Within ML-r2SCAN, GaSn3Ge3Te4S6 [P-31c] is found to have a rigidity modulus of 11.2 GPa.

Hf3Ti6Nb2C10Se2 [P-3m1] was studied in ML-r2SCAN+rVV10, where its rigidity modulus equals 128 GPa.